# ML estimates

ML-DFT (r2SCAN) run on GdMoO4I (C2/m), (001) surface, from the bulk band edges finished: valence band maximum below the vacuum level = 6.8 eV
ML-DFT (r2SCAN) run on Ba3C2O7 (I4/mmm), (110) surface, from the bulk band edges finished: valence band maximum below the vacuum level = 5.3 eV
ML-DFT (r2SCAN) run on C16H12CdN6O4 (C2/c), (301) surface, from the bulk band edges finished: valence band maximum below the vacuum level = 6.2 eV
ML-hybrid DFT (HSE06) run on triclinic Er5V3SeO18 (P1), (001) facet, from the bulk band edges (remark: 4f levels left out) finished: valence band maximum below the vacuum level = 8.5 eV
ML-DFT (r2SCAN) run on tetragonal aluminum arsenate (I41md), (110) facet, from the bulk band edges finished: valence band maximum below the vacuum level = 8.4 eV
ML-hybrid DFT (HSE06) run on BaSrTe2O8 (Ima2), (110) surface, from the bulk band edges finished: valence band maximum below the vacuum level = 6.9 eV
ML-hybrid DFT (HSE06) run on orthorhombic thallium tetrathiophosphate (Pnma), (010) facet, from the bulk band edges finished: valence band maximum below the vacuum level = 5.3 eV
ML-hybrid DFT (HSE06) run on orthorhombic chromium nitride (Immm), (211) facet, from the bulk band edges finished: valence band maximum below the vacuum level = 5.3 eV
ML-DFT (r2SCAN) run on cubic Fr2GeF6 (Fm-3m), (110) facet, from the bulk band edges finished: valence band maximum below the vacuum level = 8.9 eV
ML-r2SCAN+rVV10 run on triclinic Li14MoSe9 (P-1), (100) facet, from the bulk band edges finished: valence band maximum below the vacuum level = 4.4 eV
ML-r2SCAN+U run on CaTi8O16 (P-1), (110) surface, from the bulk band edges finished: valence band maximum below the vacuum level = 4.1 eV
ML-hybrid DFT (HSE06) run on cubic ordered Mg0.4375Zn0.125Cd0.4375Se (F-43m), (331) facet, from the bulk band edges finished: valence band maximum below the vacuum level = 6.6 eV